Surrogate-model predictions

silicon, N_i-Na_i complex
functional: surrogate HSE06
stabilization energy of the pair in N_i(0) + Na_i(+1) → N_i–Na_i(+1): 0.6 eV

HfO2 (Pca21), Zr-on-Hf substitution next to a single H interstitial
functional: surrogate HSE06
stabilization energy of the pair in Zr_Hf(0) + H_i(-1) → Zr_Hf–H_i(-1): 0.11 eV

hexagonal La2O3, Zr-on-La substitution directly beside an extra Ni atom between lattice sites
functional: surrogate HSE06
binding energy (positive if they attract) (Zr_La(-1) + Ni_i(0) → Zr_La–Ni_i(-1)): 0.71 eV

θ-Al2O3, 0 state of diffusing C interstitials
functional: ML-predicted r2SCAN
hopping barrier for long-range diffusion: 1.66 eV

monoclinic ZrO2, substitutional Si on the O site as a nearest neighbour of substitutional Ba on the Zr site
functional: surrogate HSE06
complex binding energy, Ba_Zr(-2) + Si_O(+6) → Ba_Zr–Si_O(+4): 3.69 eV

α-quartz SiO2, 1NN complex of the Al_Si substitutional defect with the Ba-on-Si substitution
functional: ML-estimated HSE06
remark: shallow levels aren't counted
+1/0 level relative to the VBM: 1.46 eV

wurtzite GaN, complex of a nitrogen vacancy and interstitial nickel
functional: ML-predicted HSE06
binding energy for all-neutral constituents: 1.54 eV

alpha-quartz GeO2 (P3121), 1NN complex of Ag substituting for Ge with F substituting for O
functional: estimated HSE06
energy gain upon Ag_Ge(+1) + F_O(+1) → Ag_Ge–F_O(+2): 0.56 eV

C (Fd-3m), +2 state of Te substituting C and migrating via a C vacancy, diamond-cubic
functional: estimated r2SCAN
energy barrier for diffusion (excluding formation): 10.6 eV

Hf0.5Zr0.5O2 in hafnia's polar orthorhombic form, with Hf and Zr in alternate (001) planes, Ta(i), q = +5
functional: surrogate r2SCAN
migration barrier: 2.47 eV

SiC (P63mc), +3 state of the interstitial Mo atom, 4H
functional: estimated HSE06
migration barrier: 3.02 eV

wurtzite AlN, Sn_Al substitutional defect and Zn substituting for Al on neighbouring sites
functional: ML-estimated HSE06
remark: shallow levels aren't counted
energy of the +1/0 transition below the conduction band bottom: 5.19 eV

hafnon, HfSiO4, complex of the V_Si defect and Sb at a site normally held by Hf at nearest-neighbour separation
functional: ML-predicted HSE06
remark: shallow levels aren't counted
ε(0/-3) referenced to the valence band edge: 2.73 eV

bulk 2H-WSe2, nearest-neighbour configuration of P substituting for Se and F substituting for Se
functional: ML-estimated HSE06
remark: shallow levels aren't counted
ε(0/-1) referenced to the valence band edge: 1.25 eV

zinc-blende GaAs, La atom occupying a Ga site paired with a Be interstitial
functional: surrogate HSE06
binding energy (positive if they attract) (between neutral defects): 0.27 eV

monoclinic Ga2O3, Mo_Ga-W_Ga pair
functional: ML-predicted HSE06
remark: shallow levels aren't counted
transition level for +2/+1 relative to the VBM: 2.74 eV

InGaZnO4 (P2/m), complex of a Li_Zn substitution and Mg at a Ga site, an ordered alloy
functional: estimated HSE06
remark: shallow levels aren't counted
0/-1 ionization level above the VBM: 0.59 eV